Estimated by a model fitted to DFT

ML-predicted r2SCAN+rVV10 gives Pm-3m ZrRh3 (100) with an I-4 trinickel phosphide (110) overlayer an ideal work of separation of 3.73 J m⁻².